TiCaAs2 [Pnma] | ML-r2SCAN | daylight transmittance of a 10 nm film 36 %
AgBe₃ScZr₃ [No. 2] | ML-r2SCAN | daylight transmittance of a 10 nm film 28 %
Mg3TiNbGaOs2 [P1] | ML-r2SCAN | daylight transmittance of a 10 nm film 19 %
Y4SiAsSe2 [P2/m] | ML-r2SCAN | daylight transmittance of a 10 nm film 47 %
Ag₆SnSb₂ [No. 123] | ML-r2SCAN | daylight transmittance of a 10 nm film 23 %
Ag₂IrSc₈ [No. 12] | ML-r2SCAN | daylight transmittance of a 10 nm film 31 %
ZrCoGe [P4/nmm] | ML-r2SCAN | daylight transmittance of a 10 nm film 27 %
BiMgTm [No. 139] | ML-r2SCAN | daylight transmittance of a 10 nm film 28 %
Ni₂YSb₂ [No. 129] | ML-r2SCAN | daylight transmittance of a 10 nm film 26 %
PdZn₄Mg₆La [No. 123] | ML-r2SCAN | daylight transmittance of a 10 nm film 23 %
Au₅Ag₃Cu₄In₆La₂ [No. 123] | ML-r2SCAN | daylight transmittance of a 10 nm film 28 %
Pd₄Cu₆Zn₁₅Al₆ [No. 166] | ML-r2SCAN | daylight transmittance of a 10 nm film 17 %
In₂Au₉Ca [No. 123] | ML-r2SCAN | daylight transmittance of a 10 nm film 33 %
NiCu2Al3 [P-3] | ML-r2SCAN | daylight transmittance of a 10 nm film 15 %
ordered Cs₂Co₃Te₁.₅S₀.₅ [No. 166] | ML-r2SCAN | daylight transmittance of a 10 nm film 49 %
Sc6GaCo6Si3Ge2 [Fmm2] | ML-r2SCAN | daylight transmittance of a 10 nm film 25 %
ZrHfN [No. 31] | ML-r2SCAN | daylight transmittance of a 10 nm film 33 %
Pt₃Ca [No. 62] | ML-r2SCAN | daylight transmittance of a 10 nm film 23 %
MgCu3Ga2 [Cmcm] | ML-r2SCAN | daylight transmittance of a 10 nm film 20 %
Zn₃Li [No. 221] | ML-r2SCAN | daylight transmittance of a 10 nm film 22 %
PdRhV₂ [No. 123] | ML-r2SCAN | daylight transmittance of a 10 nm film 13 %
ScGeSe [No. 139] | ML-r²SCAN+rVV10 | daylight transmittance of a 10 nm film 39 %
Ti7BeV3Cr2B19 [I4/mmm] | ML-r2SCAN | daylight transmittance of a 10 nm film 24 %
ZrTiAsGe [No. 186] | ML-r2SCAN | daylight transmittance of a 10 nm film 25 %